Estimates for ideal, clean interfaces

Pnma Sb2S3(100) on P-4m2 AlInP2(112) [zincblende (110)] | ML-estimated r2SCAN+rVV10 | work of separation: 0.43 J m⁻²
B2 NdHg(100)/rhombohedral diyttrium carbide (0001) interface | ML-estimated r2SCAN+rVV10 | work of separation: 2.11 J m⁻²
hexagonal zirconium diboride (10-11)/cubic ZrRu(110) interface | ML-estimated r2SCAN+rVV10 | work of separation: 4.55 J m⁻²
Im-3m Ra(100) on Fm-3m Rh(110) | ML-estimated r2SCAN+rVV10 | work of separation: 2.53 J m⁻²
face-centered cubic actinium(100)/orthorhombic chrome carbide (001) interface | ML-estimated r2SCAN+rVV10 | work of separation: 2.76 J m⁻²
antifluorite sodium telluride (111)/monoclinic zinc metasilicate (100) interface | ML-estimated r2SCAN+rVV10 | work of separation: 1.5 J m⁻²
P63/mmc NbSe2(0001) on Pnma SrZnO2(001) | ML-estimated r2SCAN+rVV10 (remark: this method failed a lab check: work of separation) | work of separation: 0.64 J m⁻²
Pbcn FeAl3Si2(110) on Fm-3m Rb2O(111) | ML-estimated r2SCAN+rVV10 (remark: this method failed a lab check: work of separation) | work of separation: 0.49 J m⁻²
monoclinic molybdenum ditelluride (001)/hexagonal magnesium(10-11) interface | ML-estimated r2SCAN+rVV10 | work of separation: 0.75 J m⁻²
tetragonal titanium aluminide (001)/orthorhombic tetraindium triselenide (010) interface | ML-estimated r2SCAN+rVV10 (remark: this method failed a lab check: work of separation) | work of separation: 2.03 J m⁻²
monoclinic cobalt monogermanide (001)/orthorhombic calcium hydride (011) interface | ML-estimated r2SCAN+rVV10 (remark: this method failed a lab check: work of separation) | work of separation: 2.31 J m⁻²
copper(001)/corundum-type indium oxide (0001) | ML-estimated r2SCAN+rVV10 (remark: this method failed a lab check: a work of adhesion's change between two substrates) | work of separation: 1.42 J m⁻²